Approximate values from a learned model

Within ML-r²SCAN, a-Ti0.63Ta0.16La0.12Cu0.09 (remark: a learned potential made the glass; the modulus is about 15% above a fully relaxed glass's) is found to have a Young modulus of 69 GPa.
Within ML-r2SCAN+rVV10, amorphous In13Ge2Te85 (remark: a learned potential made the glass) is found to have a Young modulus of 21 GPa.
Within ML-r2SCAN+rVV10, amorphous Hf65Y28Mg7 oxynitride with 18% N (remark: a learned potential made the glass) is found to have a Young modulus of 138 GPa.
amorphous Sb16Ga14Te70 was studied in ML-r2SCAN+rVV10 (remark: a learned potential made the glass), where its Young modulus equals 22 GPa.
Within ML-r2SCAN+rVV10, melt-quenched amorphous SiBZrAlOxNy (Si:B:Zr:Al = 44:43:7:6, O:N = 50:50) (remark: a learned potential made the glass) is found to have a Young modulus of 117 GPa.
melt-quenched amorphous SiYOxNy (Si:Y = 83:17, O:N = 28:72) was studied in ML-r2SCAN+rVV10 (remark: a learned potential made the glass), where its Young modulus equals 179 GPa.
melt-quenched amorphous Ge0.72P0.07Se0.21 was studied in ML-r2SCAN+rVV10 (remark: a learned potential made the glass), where its Young modulus equals 59 GPa.
amorphous In90Sn7W3 oxide was studied in ML-r2SCAN+rVV10 (remark: a learned potential made the glass), where its Young modulus equals 108 GPa.